Na3Er3Ti2GeO12 (space group C2/m) / ML-GW (G0W0 from HSE06) (remark: 4f levels left out) / predicted E_gap: 5.57 eV
PbC2O6 (space group P-31m) / ML-G0W0 with spin-orbit coupling / predicted E_gap: 2.88 eV
NbRbN2 (space group Pmn2_1) / ML-HSE06 / predicted E_gap: 2.59 eV
SnLaRbSe3 (space group P2_1/m) / ML-HSE06 / predicted E_gap: 1.66 eV